Crystal & Symmetry & Method & Remark & Result \\
\hline
Pd3BO6 & P2/c & ML-r2SCAN meta-GGA & - & bulk modulus B 190 GPa \\
monolayer InSe on CoSi2(110) & - & ML-r2SCAN+rVV10 with HSE06 band edges & this method failed a lab check & electron injection barrier 0.51 eV \\
Zr$_6$FeAl$_2$/InGaAs$_2$(110) interface & - & ML-r2SCAN meta-GGA & - & interface energy -0.50 J m-2 \\
ML bismuth selenide in contact with thallium(0001) & - & ML-r2SCAN+rVV10 & - & rigid work of separation 0.52 J m-2 \\
Cu(111) on Ga2O3(100) (β-gallia structure) & - & ML-r2SCAN+rVV10 with HSE06 band edges & - & electron injection barrier 0.60 eV \\
Bi(0001) on LaScO3(001) (orthorhombic perovskite structure) & - & ML-r2SCAN+rVV10 & this method failed a lab check & work of separation 0.39 J m-2 \\
Ag$_2$CaGe & Cmc2$_1$, #36 & ML-r2SCAN meta-GGA & - & plasma frequency ω$_p$ 2.97 eV \\
nickel germanide (001) (Pnma) contact on strontium orthotitanate (001) (I4/mmm) & - & ML-r2SCAN+rVV10 with HSE06 band edges & this method failed a lab check & electron injection barrier 0.20 eV \\